At the ML-DFT (r2SCAN) level, amorphous germanium titanium oxynitride (Ge0.66Ti0.34O0.8N0.8) (remark: a learned potential made the glass) shows a static dielectric constant of 15.6.